crystal & space group & case & theory & remark & donor level (+/0) above E$_{v}$ [eV] \\
\hline
CaAl2O4 & P21/c & interstitial Al & ML-r²SCAN with HSE06 band edges & further charges may be stable & 6.09 \\